Estimated by a model fitted to DFT

Crystal; Space group; System; Method; Result
zinc-blende InP; F-43m; Sc on In's site next to Se on P's site; ML-predicted HSE06 hybrid DFT; binding energy (positive if they attract) (Fermi level at mid-gap) 0.07 eV
beta-Si3N4; -; Lu substitutional on Si neighboring a Te substitutional on N; ML-HSE06 hybrid DFT; binding energy (positive if they attract) (Lu_Si(+1) + Te_N(+2) → Lu_Si–Te_N(+3)) 2.33 eV
2H-WSe2; -; N substitutional on Se neighboring a Zr substitutional on W; estimated HSE06 hybrid DFT; binding energy (positive if they attract) (N_Se(-1) + Zr_W(-2) → N_Se–Zr_W(-3)) -0.69 eV
HfZrO4; Pc; P on O's site next to W on Zr's site, an ordered alloy; ML-predicted HSE06 hybrid DFT; binding energy (positive if they attract) (Fermi level at mid-gap) 1.69 eV
4H-SiC; -; Ti substitutional on C neighboring Li at an interstitial site; surrogate HSE06 hybrid DFT; binding energy (positive if they attract) (Ti_C(+2) + Li_i(+1) → Ti_C–Li_i(+3)) -0.01 eV
2H-MoS2; P63/mmc; Fe substitutional on Mo neighboring a Ga substitutional on S; ML-HSE06 hybrid DFT; binding energy (positive if they attract) (Fermi level at the valence band's top) 0.36 eV
diamond cubic Si; Fd-3m; Co at an interstitial site neighboring Cr at an interstitial site; ML-HSE06 hybrid DFT; binding energy (positive if they attract) (Fermi level at the conduction band's bottom) 0.58 eV
diamond (C); -; Se on a lattice site neighboring a native C interstitial; ML-HSE06 hybrid DFT; binding energy (positive if they attract) (Se_C(0) + C_i(-1) → Se_C–C_i(-1)) 4.78 eV